Estimates, from a fitted model

ML-estimated modulus of elasticity [GPa]:
NiNbCrTiZrN5, 352
HfNbMoTiVC5, 458
Ta0.2Ga0.8, 150
CaBe12, 222
TiDy2, 62
Ti2I8Cl9O, 13.2
La1.2Nd0.8Zr2O7, 214
TiSbRu, 133
K5NbB8N8, 78
SiC1.017Ga0.0009B0.0141, 424
Ti0.7V0.3C, 476
Zr0.301Ti0.36V0.21Ta0.129C, 439
Fe3.78Ge0.22N0.86, 139
Cr2CoC, 290
dysprosium(III) selenide, 83
Er2Yb2Lu2Si6S21, 68